crystal & space group & system & functional & remark & result \\
\hline
rhombohedral Co2Te3 & R-3 & (11-26) surface plane & ML-r²SCAN & - & workfunction 4.84 eV \\
monoclinic In2VSe3 & P2_1/m & (1 0 -1) surface plane & ML-r²SCAN & - & NH3 adsorption energy (r2SCAN) -0.52 eV \\
cubic Ta2Cu2O7 & Fd-3m & - & ML-r²SCAN & - & K0 224 GPa \\
K2SO4(001)/CoSb3(110) & - & - & ML-r2SCAN+rVV10 & this method failed a lab check & work of separation 0.37 J/m^2 \\
cubic LiCa4B3N6 & Im-3m & Ca_Li + Li_Ca antisite pair, charge: 0 & ML-r²SCAN & - & total energy change on exchanging the positions of two nearby atoms 1.43 eV \\
monoclinic Na3Fe4Mo6S12 & Cc & - & ML-GW (G0W0@HSE06) & - & predicted Eg 0.98 eV \\
GaSb/Al0.875Ga0.125Sb heterostructure on a (001) InAs substrate & - & - & ML-HSE06 + SOC & this method failed a lab check & valence-band offset (GaSb minus Al0.875Ga0.125Sb) 0.39 eV \\
monoclinic Rb3TlCe2Se6 & C2/m & - & ML-HSE06 & - & predicted Eg 1.06 eV \\
LuPb on amorphous HfO2 with 2 O/nm² between them & - & - & ML-r²SCAN & a learned potential made the glass; this method failed a lab check & EWF 3.41 eV \\
non-crystalline As28Ga10Ge7S27Se28 & - & - & ML-r2SCAN+D3 & a learned potential made the glass & per-atom formation energy -0.21 eV/atom \\
Re(0001)/LiGaO2(100) (β-NaFeO2 structure) interface & - & - & ML-r2SCAN+rVV10 with HSE06 band edges & - & n-type SBH 1.60 eV \\
HfO2 with a Sc3Be metal gate & - & - & ML-r²SCAN & a learned potential made the glass; this method failed a lab check & EWF 3.36 eV \\
monoclinic Mg12Ni5Ti2O21 & C2 & Ni vacancy (V_Ni), growth conditions giving the lowest defect formation energy & ML-r2SCAN with HSE06 band edges & further charges may be stable & defect formation enthalpy with the Fermi energy at midgap 0.90 eV \\
amorphous Al64Si27Sc9 oxide & - & - & an ML model of a learned potential & - & mass density (ρ) 2.78 g/cc \\
C9H14BrCl3 & P-1 & - & ML-HSE06 & - & predicted Eg 5.31 eV \\
rhombohedral SrKTiTaO6 & R3 & (2-1-13) surface plane & ML-r²SCAN & - & E_surf 1.17 J/m^2 \\